Learned estimates of DFT results for known or invented materials (not first-principles results):

* ZnCdGe2P4 (space group I-4), neutral P vacancy, P-rich: ML-r²SCAN change in net magnetisation 0.96 μ_B
* Rh2PtSb (space group P4/mmm, tetragonal), v_Pt⁰, Pt-rich: ML-r²SCAN change in net magnetisation 0.00 μ_B
* Pd3Se (space group Cmcm, orthorhombic), v_Se⁰, Se-rich: ML-r²SCAN change in net magnetisation 0.00 μ_B
* AgMg2AlSe4 (space group I-42m), neutral Mg vacancy, Mg-rich: ML-r2SCAN+rVV10 change in net magnetisation 2.17 μ_B
* Ba4Ag4Si2Se9 (space group Pbam, orthorhombic), v_Se⁰, Se-rich: ML-r2SCAN+rVV10 change in net magnetisation 0.00 μ_B
* SrCo2Sb2 (space group P4/nmm, tetragonal), v_Sb⁰, Sb-rich: ML-r²SCAN change in net magnetisation 0.47 μ_B
* LaPdSb2 (space group P4/nmm), neutral Sb vacancy, Sb-rich: ML-r2SCAN+rVV10 change in net magnetisation 0.00 μ_B
* MgV3O8 (space group Iba2), neutral V vacancy, V-rich: ML-r2SCAN+U change in net magnetisation -4.14 μ_B
* HoPSe4 (space group P-1, triclinic), v_Ho⁰, Ho-rich: ML-r2SCAN+rVV10 (remark: 4f moments left out) change in net magnetisation 1.05 μ_B
* SrAl2O4 (space group C2/m), neutral O vacancy, O-rich: ML-r2SCAN+rVV10 change in net magnetisation 0.01 μ_B
* Sc4BiCu3 (space group I4/mmm), neutral Cu vacancy, Cu-rich: ML-r2SCAN+rVV10 change in net magnetisation 0.00 μ_B
* YMn2GeN (space group Cmcm), neutral Mn vacancy, Mn-rich: ML-r²SCAN change in net magnetisation 4.18 μ_B
* AgSbS3 (space group C2/m, monoclinic), v_S⁰, S-rich: ML-r²SCAN change in net magnetisation -0.01 μ_B
* VCuSi2 (space group I-4m2), neutral Cu vacancy, Cu-rich: ML-r²SCAN change in net magnetisation -0.01 μ_B
* Al2TiO4F2 (space group Pnma), neutral F vacancy, F-rich: ML-r²SCAN change in net magnetisation 1.00 μ_B
* Cu6GaO8 (space group Fm-3m, cubic), v_Ga⁰, Ga-rich: ML-r²SCAN change in net magnetisation -1.83 μ_B
* SrBaBeO3 (space group C2/m, monoclinic), v_O⁰, O-rich: ML-r²SCAN change in net magnetisation 0.00 μ_B
* Mg2SnSiN4 (space group I-4), neutral Mg vacancy, Mg-rich: ML-r²SCAN change in net magnetisation 2.22 μ_B
* Ba4Hf3GeO12 (space group P-1, triclinic), v_Ge⁰, Ge-rich: ML-r²SCAN change in net magnetisation 0.04 μ_B
* AuTcSi (space group Pnma), neutral Au vacancy, Au-rich: ML-r²SCAN change in net magnetisation 0.00 μ_B
* BaO6 (space group Pbca, orthorhombic), v_O⁰, O-rich: ML-r2SCAN+rVV10 change in net magnetisation -0.01 μ_B
* La6NTe5 (space group C2/m, monoclinic), v_La⁰, La-rich: ML-r²SCAN change in net magnetisation 0.00 μ_B
* Sr3NiPd2O9 (space group P63/mmc, hexagonal), v_Pd⁰, Pd-rich: ML-r2SCAN+U change in net magnetisation 1.52 μ_B
* ordered Al1.5Ga1.5Sn (space group P63/mcm, hexagonal), v_Al⁰, Al-rich: ML-r²SCAN change in net magnetisation 0.00 μ_B